- InAuMn(0 1 1) [#63]: an ML model of the study of adsorption in HSE06 (starting from r2SCAN's structures) energy of adsorption of CH3 from the Heyd–Scuseria–Ernzerhof (HSE06) functional 0.74 eV
- RaMgCuF6 [#11]: ML-r2SCAN+U electron band mass 33 mₑ